1. Li7ScAl2N24 [C2/m]: ML-DFT (r2SCAN) hole eff. mass 2.73 m_e
2. K2SnTe3O12 [R-3m]: ML-DFT (r2SCAN) hole eff. mass 3.3 m_e
3. triclinic Fr₅Cs₅IBrF₈ [P1̄, triclinic]: ML-r²SCAN+rVV10 hole eff. mass 4.4 m_e
4. CeTi2O6 [C2/m]: ML-r²SCAN+U hole eff. mass 1.93 m_e
5. C10H12Br2CuN4O2 [P-1]: ML-r²SCAN+rVV10 hole eff. mass 11.5 m_e
6. monoclinic ScIn₄Cl₇ [C2/m, monoclinic]: ML-r²SCAN+rVV10 hole eff. mass 1.03 m_e
7. cubic RuSb₁₂O₂₀ [I23, cubic]: ML-DFT (r2SCAN) hole eff. mass 6.5 m_e
8. rhombohedral Y₃BiS₆ [R3̄, rhombohedral]: ML-r²SCAN+rVV10 hole eff. mass 1.13 m_e
9. La3Y2Al5S15 [P-1]: ML-DFT (r2SCAN) hole eff. mass 1.85 m_e
10. La2Zn4Si2Te2SeO8 [I-4]: ML-DFT (r2SCAN) hole eff. mass 1.63 m_e
11. rhombohedral La₇Y₃Zn₆Sb₃P₃O₁₂ [R3̄, rhombohedral]: ML-DFT (r2SCAN) hole eff. mass 0.53 m_e
12. monoclinic C₅H₅P₅ [P2₁/c, monoclinic]: ML-r²SCAN+rVV10 hole eff. mass 1.77 m_e
13. monoclinic Tl₂(OH)Br [P2₁/m, monoclinic]: ML-r²SCAN+rVV10 hole eff. mass 0.87 m_e
14. monoclinic ordered Sr₀.₂Ca₀.₈O [C2/m, monoclinic]: ML-DFT (r2SCAN) hole eff. mass 1.67 m_e
15. monoclinic Li₂TiN₂ [P2, monoclinic]: ML-DFT (r2SCAN) hole eff. mass 1.31 m_e
16. orthorhombic Sr₃AlP₃ [Cmce, orthorhombic]: ML-r²SCAN+rVV10 hole eff. mass 1.27 m_e
17. trigonal ordered BiTe₀.₅Se₂S₀.₅ [P3̄m1, trigonal]: ML-DFT (r2SCAN) hole eff. mass 0.51 m_e
18. orthorhombic Gd₄Hf₃O₁₂ [Fdd2, orthorhombic]: ML-DFT (r2SCAN) hole eff. mass 7.2 m_e
19. La2CoTi3O10 [I-4m2]: ML-DFT (r2SCAN) hole eff. mass 6.9 m_e
20. O6H8N2 [R3m]: ML-r²SCAN+rVV10 hole eff. mass 6.9 m_e
21. orthorhombic ordered Sr₂.₅Ca₀.₅ScO₄F [Fmm2, orthorhombic]: ML-DFT (r2SCAN) hole eff. mass 1.72 m_e
22. TiNi2Ge3F18 [Cc]: ML-DFT (r2SCAN) hole eff. mass 31.4 m_e
23. Ca9U3TeAs2O25 [P1]: ML-DFT (r2SCAN) hole eff. mass 19.1 m_e
24. orthorhombic BMgScSe₄ [Imma, orthorhombic]: ML-r²SCAN+rVV10 hole eff. mass 0.67 m_e